1. orthorhombic Ti3Zr2Si (#69): ML-r2SCAN ωp 2.23 eV
2. Ba2Ta3Pt5 (Ibam): ML-r2SCAN ωp 2.40 eV
3. cubic InIrCoZr (#216): ML-r2SCAN ωp 3.33 eV
4. YRh5HfP2 (P4/mmm): ML-r2SCAN ωp 3.36 eV